Machine-learning estimates for possibly hypothetical materials (not simulated directly)

compound & symmetry & case & functional & remark & (+/0) level relative to the valence band maximum [eV] \\
\hline
RaGa2O4 & P21/c & interstitial O & ML-HSE06 & further charges may be stable & 1.14 \\
C3H7O2N & P-1 & O vacancy & ML-r2SCAN with HSE06 band edges & further charges may be stable & 1.86 \\
NaAlSi2N4 & I-4, No. 82 & V_N defect & ML-r2SCAN with HSE06 band edges & further charges may be stable & 3.63 \\
lithium hexafluoroantimonate & R-3, No. 148 & Nb_Sb defect & ML-r2SCAN with HSE06 band edges & further charges may be stable & 2.13 \\
gallium oxide & C2/m, No. 12 & Cd_Ga defect & ML-PBE0 & further charges may be stable & 0.76 \\
KLi4TaO5 & P-1 & interstitial O & ML-r2SCAN with HSE06 band edges & further charges may be stable & 0.91 \\
Sr2In2O5 & Ima2, No. 46 & F_O defect & ML-HSE06 & further charges may be stable & 2.31 \\
Zn2Te3O8 & C2/c, No. 15 & F_Te defect & ML-r2SCAN with HSE06 band edges & further charges may be stable & 1.46 \\
SrGe2P2 & P42mc, No. 105 & Si_P defect & ML-HSE06 & further charges may be stable & 0.15 \\
Ta9VO25 & I-4, No. 82 & Zn_Ta defect & ML-HSE06 & further charges may be stable & 0.67 \\
scandium(III) selenide & C2/m, No. 12 & Y_Sc defect & ML-HSE06 & further charges may be stable & 0.01 \\
CaZrSi2O7 & C2, No. 5 & Li_Ca defect & ML-HSE06 & further charges may be stable & 0.16 \\